Estimates for ideal, clean interfaces

## cubic BaMoO₃ (110)/trigonal dititanium oxide (011̄1) stack
ML-estimated r2SCAN+rVV10 results
interfacial work of separation: 2.33 J m⁻²

## fcc silver (110)/defect chalcopyrite zinc aluminum telluride (100) stack
ML-estimated r2SCAN+rVV10 results
remark: this method failed a lab check: work of separation
interfacial work of separation: 0.71 J m⁻²

## 413 MAX phase AlTi₄N₃ (0001)/cubic calcium (110) stack
ML-estimated r2SCAN+rVV10 results
interfacial work of separation: 1.93 J m⁻²

## cubic LaMg (110)/cubic ZrMo₂ (100) stack
ML-estimated r2SCAN+rVV10 results
interfacial work of separation: 2.75 J m⁻²